Estimates, from a fitted model

# ML-estimated band gap [eV]; ML-estimated highest phonon frequency [cm⁻¹]; ML-estimated thermal conductivity [W/(cm K)]; ML-estimated θ_D [kelvin]; ML-estimated melting point [K]
Tb6Ta2PdCl2O20 is 2.20 915 0.018 359 1678
Si2Ge3As6O25 is 4.98 1046 0.059 459 1181
TlInGeSe4 is 1.83 297 0.0056 161 880
AlZnGaO4 (space group P4/nbm) is 5.36 747 0.075 631 1971
Ni0.04Si0.96 is 0.74 480 0.28 560 1233
HfFe2S4 is 0.89 395 0.018 288 1603
Ca0.94Ba0.06MgZnN2 is 2.53 623 0.042 528 1556
GeZnTl2Te4 is 0.74 224 0.0053 138 916
Rb3NdSb2S6 is 2.08 336 0.0062 195 1082
CeSCl is 2.29 278 0.014 281 1671
ZnRh1.98Br0.02Se4 is 1.01 271 0.036 249 1435
MnNaO8S2 is 2.73 1274 0.026 400 921
BaO8PScY2 is 5.43 994 0.019 478 2158
iron(I) chloride (FeCl) is 2.72 294 0.032 215 855
Cs6Si0.2Sn1.8Se7 is 2.27 314 0.0052 120 991
Li3Yb3Dy2O9 is 4.07 674 0.033 415 2124
Na2Mg3Tl2Te7 is 1.11 256 0.0054 147 901
Mn3Al4AgO12 is 2.45 767 0.047 623 1677
Ga0.85La0.15N (space group F-43m) is 3.05 731 0.078 513 2024
Li0.85Na0.15DySe2 is 2.69 244 0.018 242 1626
CuAs1.96P0.04 is 0.98 305 0.09 292 871
Er0.92Al0.08BiW2O9 is 3.31 951 0.015 324 1451
Mg0.98Cd0.02S is 5.24 276 0.067 530 2013
Li3Co2BiO6 is 1.34 639 0.025 410 1331